However they are worded, all statements below give machine-learned estimates of the named method's results, not calculations or measurements. Some random noise has been added.

Estimated DFT-r2SCAN | an interface between Y3Si5 and SiGe(001) containing the S_i defect (remark: an idealized interface) | minimum segregation energy (interface minus semiconductor interior, at the most favourable site) | -3.2 eV
Within estimated DFT-r2SCAN, the best-site segregation energy for an extra Cu atom between lattice sites at an interface site in the K/Si(111) stack (remark: an idealized interface) comes to -0.7 eV.
System: an interface between TaGe2 and Si(110) containing one Al atom in place of a host Si atom (remark: an idealized interface); functional: estimated DFT-r2SCAN; interface segregation energy (referenced to the dopant inside the semiconductor, negative if the best interface site attracts it): about -1.5 eV.
For Y3Si5 on SiGe(001) with one B atom in an interstitial position at the interface (remark: an idealized interface), the estimated DFT-r2SCAN dopant segregation energy (best interface site relative to the semiconductor interior, negative if the interface is preferred) is about -3.8 eV.
Based on estimated DFT-r2SCAN, the bulk-to-interface segregation energy for interstitial Cl at the interface that SiGe(001) forms with amorphous La0.9Ga0.1O1.5 (remark: an idealized interface; a learned potential made the glass) is estimated at -3.6 eV.
Within estimated DFT-r2SCAN, the dopant segregation energy (positive if the dopant prefers the semiconductor interior to every interface site) for Se at a site normally held by Si at an interface site in the In/Si(111) stack (remark: an idealized interface) comes to -1.49 eV.
The estimated DFT-r2SCAN prediction for the interface segregation energy (lowest-energy interface site minus semiconductor bulk site) of the Se_Si substitutional defect at the Si(111) face beneath a layer of CoSi (FeSi type) (remark: an idealized interface) is -1.7 eV.
The estimated DFT-r2SCAN value of the interfacial segregation energy (energy at the preferred interface site, taking the semiconductor interior as zero) for the Ti2In5/SiGe(001) heterointerface hosting one W atom in an interstitial position (remark: an idealized interface) is -1.8 eV.
The estimated DFT-r2SCAN result for the interface segregation energy of substitutional Zn at the Si(110) face beneath a layer of Sr (remark: an idealized interface) is about -2.0 eV.
As for a single vanadium interstitial sitting between the Hf5Si3 film and the Ge(001) surface (remark: an idealized interface), the segregation energy (final minus initial energy as the dopant leaves the semiconductor interior for the best interface site) with estimated DFT-r2SCAN comes out at -2.95 eV.
The predicted segregation energy per atom (most stable interface position minus a position inside the semiconductor) for an interface between Bi (arsenic type) and Ge(111) containing interstitial Cr (remark: an idealized interface), using estimated DFT-r2SCAN, is -0.77 eV.
The estimated DFT-r2SCAN data give the dopant segregation energy for the Rh/Si(001) interface with a single Al atom replacing Si (remark: an idealized interface) as about -1.4 eV.
With exchange and correlation described by estimated DFT-r2SCAN, the best-site segregation energy (interface minus semiconductor interior) for one Bi atom in place of a host Si atom sitting between the NbPt2 film and the Si(111) surface (remark: an idealized interface) is -1.3 eV.
We consider the Al_i defect at the RuO2/Si(110) interface (remark: an idealized interface), for which the estimated DFT-r2SCAN segregation energy (best interface site versus semiconductor bulk, negative values favour pile-up) is about -2.50 eV.
Turning to NiSi on Ge(001) with the Zn interstitial at the interface (remark: an idealized interface), the estimated DFT-r2SCAN interface segregation energy (referenced to the dopant inside the semiconductor, negative if the best interface site attracts it) amounts to -1.77 eV.
